Machine-learning estimates, not calculations

| formula | method | remark | work of separation [J m⁻²] |
|---|---|---|---|
| Mo₃Te₄(101̄1) [R3̄]/Al(100) [Fm3̄m] | ML-estimated r2SCAN+rVV10 | - | 0.88 |
| AuSn(101̄0) [P6₃/mmc]/AlO₂H(100) [Pnma] | ML-estimated r2SCAN+rVV10 | this method failed a lab check: work of separation | 0.38 |
| Nb(110) [Im3̄m]/TlF(100) [Pbcm] | ML-estimated r2SCAN+rVV10 | this method failed a lab check: work of separation | 0.68 |
| PtGe(001) [Pnma]/NbN(101̄0) [P6̄m2] | ML-estimated r2SCAN+rVV10 | - | 1.48 |